Rough figures, taken from calculations and perturbed at random.

This section concerns Ge migration by the interstitial mechanism in MoS2 (P63/mmc, bulk 2H, charge 0) (remark: r2SCAN's barrier changed by -0.16 eV from the smaller supercell to the larger, so it may not be converged in the cell's size), whose migration barrier ΔEm in all three dimensions (upper limit) in approximate r²SCAN is 3.81 eV.
The approximate HSE number for the binding energy Eb for neutral pair from neutral constituents (energy released on pairing) of the Mn_Ga–O_N complex in wurtzite gallium mononitride is about 2.61 eV.
Within the approximate HSE approximation, the interface segregation energy with respect to a bulk-like site in Si0.75Ge0.25 for Be in place of Ge or Si at the interface of Si0.75Ge0.25 on Si(110) (1.19×10¹⁴ per cm²) (remark: the alloy is an ordered stand-in) takes the value 0.04 eV.
What does approximate r²SCAN give for the ΔE relative to the closest pair (lowest found, q = +2, d = 3.08 Å) of the Ge_Al–S_N complex in 2H-aluminium nitride? 0.0 eV.
Note on Si3Ge(110) [diamond structure (100)] on lithium telluride (111): VBM of Si3Ge relative to Li2Te with approximate r2SCAN+rVV10 with HSE06 band edges is 1.1 eV.
Question: For the Sc_Si–Ti_Si complex in 4H-carborundum, what is the binding energy Eb for neutral pair from neutral constituents (energy released on pairing) in approximate HSE? Answer: about -0.1 eV.
For reference, the approximate r²SCAN interface segregation energy with respect to a bulk-like site in In0.5Al0.5P for an interstitial hydrogen atom at the interface of In0.5Al0.5P grown on (001)-oriented In0.5Ga0.5P (1.55×10¹⁴/cm²) is -0.07 eV.
In approximate dielectric-dependent hybrid with spin–orbit coupling, the VBM of β-Al1.5Ga0.5O3 relative to β-Al0.25Ga1.75O3 associated with β-Al1.5Ga0.5O3/β-Al0.25Ga1.75O3 on β-Al1.25Ga0.75O3(−201) (remark: this method failed a lab check: barrier for holes) is about -0.58 eV.
If you need the interface segregation energy with respect to a bulk-like site in Si0.75Ge0.25 for Cu as an interstitial at the interface of Si0.75Ge0.25 on Si(110) (1.19×10¹⁴ per cm²) (remark: the alloy is an ordered stand-in), approximate r²SCAN gives -0.2 eV.
For vacancy-mediated Cu diffusion on the Ni sublattice in fcc nickel, we find the approximate r²SCAN binding energy between a solute atom and a vacancy (positive if favourable) to be about 0.06 eV.
Based on approximate PBE0, the (−/0) CTL above the VBM for the C_Al–Si_Al complex in alpha-aluminium oxide (R-3c) is estimated at 5.72 eV.
